Surrogate-model predictions for known or invented materials

LiTlCdO3 (space group P21/m); ML-r2SCANh (remark: without LO-TO splitting); top zone-centre optical mode: 564 cm⁻¹
In0.3125Al0.5625Ga0.125N/Al0.25Ga0.75N heterojunction (substrate: AlN(0001)); ML-HSE06+SOC (remark: this method failed a lab check); valence-band offset (In0.3125Al0.5625Ga0.125N minus Al0.25Ga0.75N): 0.32 eV
SrAuSi(101) surface (space group Pnma); ML-r2SCAN+rVV10; work function Φ: 2.39 eV
CdSe2O6F2 (space group P-3); ML-r2SCAN+rVV10; bulk modulus: 21.1 GPa
corundum-type In2O3 (01−12)–Tl (0001) interface; ML-r2SCAN+rVV10 with HSE06 band edges; ΦBn: -0.17 eV
Mg2ZrNi9 (space group R-3m); ML-DFT (r2SCAN); shear modulus μ: 78 GPa
NaCa3LaO6 (space group R-3c); ML-DFT (r2SCAN); effective mass of electrons: 3.1 m_0
Bi2Se3 monolayer on a TiSe2 electrode; ML-r2SCAN+rVV10; work of separation without relaxation: 0.25 J m⁻²
amorphous Al0.72Ta0.22Sc0.06O0.86N0.57; ML-hybrid DFT (HSE06) (remark: a learned potential made the glass); estimated bandgap with tail states: 3.66 eV
RbYTe2 (space group R-3m); ML-r2SCAN and r2SCAN+rVV10; optical dielectric constant: 5.75
CsMg4FeCuHgS7 (space group Pmc21); ML-r2SCAN+rVV10; effective mass of electrons: 5.2 m_0
amorphous Ti52La42S6 oxide; ML-DFT (r2SCAN) (remark: a learned potential made the glass); estimated bandgap with tail states: 3.32 eV
Ga5Al2 (space group R-3m); ML-DFT (r2SCAN); estimated electronic band gap: 0.00 eV
Cu3Au2Ga (space group Pm); ML-DFT (r2SCAN); bare plasma frequency ωpl: 7.21 eV
Th9O10Se8 (space group I4/mmm); ML-r2SCAN+rVV10; bulk modulus: 120 GPa
amorphous Ge33Te28S27Ga12; ML-r2SCAN+rVV10 (remark: a learned potential made the glass); formation energy: -0.19 eV/atom
BiZr2O2(102) surface (space group I4/mmm); ML-DFT (r2SCAN); specific surface energy: 1.04 J m⁻²
Cs2Mg3H8 (space group I4/m); ML-DFT (r2SCAN); E_f: -0.28 eV/atom
LiSbS2 (space group R-3); ML-r2SCAN+rVV10; effective mass of holes: 0.98 m_0
amorphous Se58Ge42; an ML model of a learned potential; mass per unit volume: 4.47 g/cc
Mn2SiS4 (space group Pnma); ML-r2SCAN and HSE06; optical dielectric constant: 5.69
HgSb8Pd7Br8O16 (space group Cmcm); ML-DFT (r2SCAN); E_f: -0.98 eV/atom
Sc3Ga2Ge3 (space group Cmcm), (011) surface; ML-DFT (r2SCAN); work function Φ: 4.10 eV
Co2O2(SO4) (space group C2/c), (131) surface, from the bulk band edges; ML-DFT (r2SCAN); IP: 7.40 eV